Surrogate-model predictions for materials that may not exist

| Formula | Symmetry | System | Functional | Remark | Result |
|---|---|---|---|---|---|
| Al0.6875Ga0.3125Sb/In0.4375Al0.5625As0.25Sb0.75 on In0.875Al0.125As(001) | - | - | ML-HSE06+SOC | this method failed a lab check | hole barrier from the first layer into the second 0.0 eV |
| In0.25Ga0.75As0.3125Sb0.6875/AlSb0.875As0.125 heterostructure, (001) orientation, at the in-plane lattice constant of InP | - | - | ML-HSE06+SOC | this method failed a lab check | hole barrier from the first layer into the second 0.4 eV |
| amorphous Lu2Si2O7 on Si | - | - | ML-r²SCAN with hybrid band edges | a learned potential made the glass; this method failed a lab check | electron barrier 2.1 eV |
| film of Be (0001) on ThO2 (110) | - | - | ML-r²SCAN+rVV10 with HSE06 band edges | - | electron barrier 3.4 eV |
| La2Ni3/β-Ga2O3 (-201) | - | - | ML-r²SCAN with HSE06 band edges | this method failed a lab check | electron barrier -0.3 eV |
| amorphous Si89Ta11 oxynitride with 22% N | - | - | an ML model of a learned potential | - | density 3.1 g/cm³ |
| Sr2CaGa4Ge3 | P-4m2 | - | ML-r2SCAN meta-GGA | - | shear modulus 20 GPa |
| CeY3Se6 | P2_1/m | selenium diffusing interstitially, path: the easiest | ML-HSE06 on a learned potential's paths | - | migration barrier 0.5 eV |
| yttrium borate | P2_1/m | fluorine incorporated on the oxygen sublattice, under the most favorable growth conditions for the defect | ML-r²SCAN with HSE06 band edges | further charges may be stable | formation energy with Fermi level in mid gap 0.6 eV |
| Ni3PdMg4 | P21/m | neutral Ni vacancy, Ni-rich | ML-r2SCAN meta-GGA | - | defect formation energy 0.5 eV |
| Na2Sn3Br8 | R-3m | (10-14) surface | ML-r²SCAN+rVV10 | - | ionization potential 6.1 eV |
| Y5GaTe5 | C2/m | - | ML-r²SCAN+rVV10 | - | bulk modulus 50 GPa |
| Li12ZnCd2P6 | C2 | - | ML-r²SCAN and r²SCAN+rVV10 | - | static permittivity 16 |
| Rb4Bi2O5 | Cc | - | ML-r2SCAN meta-GGA | - | electronic permittivity 3.2 |
| Ba2AlMo2F15 | P3221 | - | ML-r2SCAN meta-GGA | - | energy of formation -3.4 eV per atom |
| BeV3InF18 | Cc | - | ML-r²SCAN+U and HSE06 | - | electronic permittivity 2.4 |